{"formula": "Na9AlP4", "sg": "P63mc", "case": "P_i defect", "xc": "ML-HSE06", "remark": "further charges may be stable", "E(0/-1) - E_VBM [eV]": 0.97}
{"formula": "Ba2NiMnO6", "sg": "I4/m", "xc": "ML-r2SCAN", "E_f [eV atom⁻¹]": -2.19}